Q: What does ML-DFT-r2SCAN give for CaPrScF8 (space group Pm, no. 6)?
A: The static dielectric constant is 10.7.

Task: estimate the ML-r2SCAN and r2SCAN+rVV10 result for Li2PdSe2 (space group Immm, no. 71).
Answer: static dielectric constant 12.6

Task: estimate the ML-r2SCAN, with HSE06's ε∞ result for Cs2Mg5Nb4O20 (space group C2/m).
Answer: static dielectric constant 7.8

Q: What does ML-DFT-r2SCAN give for BaAl2O4 (space group P63)?
A: The static dielectric constant is 10.9.

Q: What does ML-r2SCAN+U, with HSE06's ε∞ give for HfW2O8 (hafnium tungstate) (space group C2/c, no. 15)?
A: The static dielectric constant is 12.6.

Task: estimate the ML-DFT-r2SCAN result for Lu2O(CN2)2 (space group Pm, no. 6).
Answer: static dielectric constant 10.4

Task: estimate the ML-DFT-r2SCAN result for C16H14O7 (space group P-1, no. 2).
Answer: static dielectric constant 4.31

Q: What does ML-DFT-r2SCAN give for NaAgLu2O4 (space group P63/mmc, no. 194)?
A: The static dielectric constant is 11.0.

Q: What does ML-r2SCAN+U give for Na2Li2MgBeO6 (space group P3)?
A: The static dielectric constant is 7.6.

Q: What does ML-DFT-r2SCAN give for Tl3AsSO3F6 (space group P-1)?
A: The static dielectric constant is 12.6.

Q: What does ML-DFT-r2SCAN give for CuSb(PO4)2 (space group C2/m, no. 12)?
A: The static dielectric constant is 8.1.

Q: What does ML-DFT-r2SCAN give for LiTlCrO4 (space group P63, no. 173)?
A: The static dielectric constant is 11.8.

Q: What does ML-r2SCAN and HSE06 give for CsGd(CO3)2 (space group Cc, no. 9)?
A: The static dielectric constant is 8.0.

Q: What does ML-r2SCAN and r2SCAN+rVV10 give for MgVPCl6F6 (space group P-1, no. 2)?
A: The static dielectric constant is 4.93.

Q: What does ML-HSEsol give for Rb2Te (rubidium telluride) (space group Pnma, no. 62)?
A: The static dielectric constant is 7.7.

Task: estimate the ML-r2SCAN and HSE06 result for NiGe4Pb3Se6O2 (space group Pmc21, no. 26).
Answer: static dielectric constant 33.3

Q: What does ML-DFT-r2SCAN give for NdSbO4 (neodymium orthoantimonate) (space group C2/c, no. 15)?
A: The static dielectric constant is 14.7.

Q: What does ML-r2SCAN+U and HSE06 give for ZnMgAsF6 (space group P-31c, no. 163)?
A: The static dielectric constant is 14.3.

Q: What does ML-DFT-r2SCAN give for RbLa2NbO6 (space group C2/m)?
A: The static dielectric constant is 15.3.

Q: What does ML-DFT-r2SCAN give for Ge2ZrO6 (space group Pbcn, no. 60)?
A: The static dielectric constant is 19.1.

Q: What does ML-DFT-r2SCAN give for BaLaScZrO6 (space group Pc, no. 7)?
A: The static dielectric constant is 34.4.

Q: What does ML-r2SCAN and r2SCAN+rVV10 give for Ti2In4As2O17 (space group Cm, no. 8)?
A: The static dielectric constant is 15.2.

Q: What does ML-DFT-r2SCAN give for NO(PO4) (space group Pna21, no. 33)?
A: The static dielectric constant is 5.08.

Q: What does ML-DFT-r2SCAN give for C12H10N4O6 (space group C2/c, no. 15)?
A: The static dielectric constant is 4.65.